# Approximate values from a learned model for known or invented materials (not simulated directly)

ML-r2SCAN+rVV10 with HSE06 band edges run on trigonal La2O3(0001)/tetragonal CdZnTe2(100) [zincblende (110)] junction finished: valence-band edge of La2O3 above that of CdZnTe2 = -1.98 eV